Estimates for ideal, clean interfaces

Formula; Functional; Remark; Work of separation [J m⁻²]
Nb3Al2C(110) [P4_132] grown on gallium arsenide (110) [F-43m]; estimated r2SCAN+rVV10; this method failed a lab check: work of separation; 2
TmIn3(110) [Pm-3m] grown on carbon(100) [Fd-3m]; estimated r2SCAN+rVV10; this method failed a lab check: work of separation; 3.58
strontium titanate (100) [Pm-3m] grown on barium antimonate (10-12) [P-31m]; estimated r2SCAN+rVV10; -; 1.38
magnesium(0001)/Zr-terminated zirconium tin carbide (0001) (211 MAX structure); estimated r2SCAN+rVV10; this method has passed no lab check, and failed one on pairs that react; 2.4
I4/mcm TiSb2(101) on P-3m1 Er2O2Se(0001); estimated r2SCAN+rVV10; this method failed a lab check: work of separation; 0.98
niobium(100) [Im-3m] grown on aluminum(110) [Fm-3m]; estimated r2SCAN+rVV10; -; 3.83
CaO2H2(0001) [P-3m1] grown on zirconia(111) [Fm-3m]; estimated r2SCAN+rVV10; -; 0.54
platinum monogermanide (011) [Pnma] grown on molybdenum(110) [Im-3m]; estimated r2SCAN+rVV10; -; 3.46
ditantalum nitride (0001) [P-31m] grown on platinum digermanide (101) [Pnnm]; estimated r2SCAN+rVV10; -; 3.99
Ba3TiS5(001) [I4/mcm] grown on zinc gallate (100) [Fd-3m]; estimated r2SCAN+rVV10; -; 1.76
zirconium monogermanide (010) [Pnma] grown on titanium diselenide (0001) [P-3m1]; estimated r2SCAN+rVV10; -; 1.23
gallium arsenide (110) [F-43m] grown on lanthanum indate (100) [Pnma]; estimated r2SCAN+rVV10; -; 1.35
Im-3m Ta(110) on I4/mmm SrGa4(112); estimated r2SCAN+rVV10; -; 2.83
copper diselenide (010) [Pnnm] grown on titanium aluminum carbide 312 (0001) [P6_3/mmc]; estimated r2SCAN+rVV10; -; 4.11
titanium(0001) [P6_3/mmc] grown on Ba2ZnO3(010) [C2/c]; estimated r2SCAN+rVV10; this method failed a lab check: work of separation; 1.33
V2GaC(0001) [P6_3/mmc] grown on lithium(110) [Im-3m]; estimated r2SCAN+rVV10; -; 2.23
cerium(001)/tantalum pentoxide (100) (B-type pentoxide structure); estimated r2SCAN+rVV10; this method failed a lab check: a work of adhesion's change between two substrates; 1.86
PdGa(111) [P2_13] grown on yttrium phosphate (100) [I4_1/amd]; estimated r2SCAN+rVV10; this method failed a lab check: work of separation; 0.68
TbHg(100) [Pm-3m] grown on SrZnF4(001) [I4_1/a]; estimated r2SCAN+rVV10; this method failed a lab check: work of separation; 1.97
platinum ditelluride (0001) [P-3m1] grown on Zr3Al3C5(0001) [P6_3/mmc]; estimated r2SCAN+rVV10; -; 1.44
platinum manganese (001) [P4/mmm] grown on rubidium azide (001) [I4/mcm]; estimated r2SCAN+rVV10; this method failed a lab check: work of separation; 1.51
potassium(110) [Im-3m] grown on pentatitanium trisilicide (10-10) [P6_3/mcm]; estimated r2SCAN+rVV10; -; 1.12
Bi2Te2S(0001) [R-3m] grown on Ba3P2O8(0001) [R-3m]; estimated r2SCAN+rVV10; -; 0.25
ScNi2(100) [Fd-3m] grown on Zr3GeO8(001) [I-42m]; estimated r2SCAN+rVV10; this method failed a lab check: work of separation; 3.23